The following values are all machine-learning estimates of the named functional's results, rather than calculations or measurements. Some random noise has been added.

We consider a defect pair in SiGe, ordered as zinc blende (the real alloy is random) with the Ni_Si substitutional defect next to a single Cu interstitial, for which the estimated HSE06 pair stabilization energy (energy saved by combining two neutral defects into a neutral complex) is 1.59 eV.
The table lists the estimated HSE06 neutral-pair binding energy for the nearest-neighbour pair of the Cr_Si substitutional defect and one Sn atom in place of a host Si atom in silicon as 0.4 eV.
According to estimated HSE06, the defect-pair binding energy for a substitutional In atom directly beside interstitial F in Ge (Fd-3m) (remark: all defects neutral) equals 0.61 eV.
What does estimated HSE06 give for the binding energy (neutral pair relative to its separate neutral parts, positive if bound) of the 1NN complex of substitutional Bi on the Ge site with substitutional Ni on the Ge site in germanium? 1.29 eV.
Using estimated HSE06, we find that the defect binding energy (pair and separate parts all uncharged, positive means bound) for Mg at a site normally held by Ge paired with substitutional Zn on the Si site at nearest-neighbour distance in SiGe is about 1.63 eV.
The estimated HSE06 prediction for the complex binding energy (sum of the two neutral formation energies minus that of the neutral pair) of the Nb interstitial paired with a substitutional P atom at nearest-neighbour distance in silicon is about 0.7 eV.
For substitutional Ti on the Ge site directly beside interstitial Mn in Ge, estimated HSE06 gives the pair binding energy (energy of the isolated neutral defects minus that of the neutral pair) as about 2.71 eV.
The short answer is that the estimated HSE06 interstitial trapping energy for interstitial Nb bound to a vacancy decorated with three P on adjacent substitutional sites in Ge (remark: all defects neutral) is 3.3 eV.
For a complex of an extra Cr atom between lattice sites and an interstitial vanadium atom at nearest-neighbour separation in SiGe, ordered as zinc blende (the real alloy is random), we find the estimated HSE06 defect-pair binding energy (all species neutral, positive for attraction) to be about 1.23 eV.
The pair binding energy (energy of the isolated neutral defects minus that of the neutral pair) for the nearest-neighbour configuration of the O-on-Ge substitution and Se substituting for Ge in SiGe, ordered as zinc blende (the real alloy is random), according to estimated HSE06, is 1.5 eV.
According to estimated HSE06, the interstitial detachment energy (cost of moving the added interstitial far from the cluster, all species neutral) for a vacancy with four P on neighbouring lattice sites in germanium with an extra Cu atom between lattice sites attached equals 3.4 eV.
Note on an extra Pd atom between lattice sites trapped by a complex of one vacancy and four As on adjoining lattice sites in Ge: attachment energy (one extra neutral interstitial joining a neutral cluster, positive if bound) with estimated HSE06 is 2.18 eV.
The estimated HSE06 prediction for the total complex binding energy (summed formation energies of the neutral constituents minus that of the neutral cluster) of a single AlS3V defect in germanium is 6.3 eV.
